crystal, space group, functional, elastic constant (C12) [GPa]
CaInSn(PO4)3, R3c, ML-r2SCAN+U and HSE06, 95
Ca2NbO4, Pmmm, ML-DFT (r2SCAN), 90
Ba5CaGa12Se2O30, P-3m1, ML-DFT (r2SCAN), 87
Mn2CoSn, P4/mmm, ML-DFT (r2SCAN), 70
Ba2La7, P-31m, ML-DFT (r2SCAN), 11
Ca5Au3, P63/mcm, ML-DFT (r2SCAN), 35
Fe2TiS4, P-3m1, ML-DFT (r2SCAN), 33
RaTcF6, R-3m, ML-DFT (r2SCAN), 37
Ti4FeZn11, P4mm, ML-DFT (r2SCAN), 66
Cr2NiAg3As2Se8, Pm-3m, ML-DFT (r2SCAN), 52
ThAgAsO, I4/mmm, ML-DFT (r2SCAN), 81
RhHfTe4, P2/m, ML-r2SCAN+rVV10, 23
LaZr3Ni2Ge6, Amm2, ML-DFT (r2SCAN), 85
MnBe3, I4/mmm, ML-DFT (r2SCAN), 44
PrMoO4Cl, P21/c, ML-DFT (r2SCAN), 51
Zr6OsTl2, P-62m, ML-DFT (r2SCAN), 91
La3Ti3Zn3Pt, R3m, ML-DFT (r2SCAN), 54
LiScP2O7, C2, ML-DFT (r2SCAN), 57
DyReSi4, Pbam, ML-DFT (r2SCAN), 84
V6PtAl, Pm-3, ML-DFT (r2SCAN), 100
Ta4SbC2In, P-6m2, ML-DFT (r2SCAN), 111
TlAlN2, I-42d, ML-r2SCAN+rVV10, 128
Cs2HgSnSe4, P-1, ML-r2SCAN+rVV10, 10
NbMn3S2C2, P3m1, ML-DFT (r2SCAN), 76